Estimated by a model fitted to DFT

Compound & Symmetry & Case & Method & Result \\
\hline
wurtzite GaN & P63mc & 1NN complex of one Na atom in an interstitial position with P on the Ga sublattice & ML-estimated HSE06 & equilibrium binding energy at the conduction band's bottom 0.54 eV \\
SiC & P63mc & Cd_C + V_C complex [-4], 4H & estimated HSE06 & long-range migration barrier 4.44 eV \\